Machine-learning estimates, not calculations

With ML-r2SCAN+rVV10, we obtain for a film of orthorhombic BaTiO$_3$(100) on tetragonal Cu$_2$HgGeS$_4$(001) a work of separation of 0.9 J/m². With ML-r2SCAN+rVV10, we obtain for a film of orthorhombic GeSe(100) on rock-salt KF(100) a work of separation of 0.3 J/m². Calculations on Pmn21 WTe2(001) on Pm-3m MgAg(110) with ML-r2SCAN+rVV10 yield a work of separation of 0.8 J/m². Calculations on a film of orthorhombic Cu$_2$GeTe$_3$(121) on tetragonal CuAu(001) with ML-r2SCAN+rVV10 yield a work of separation of 2.1 J/m².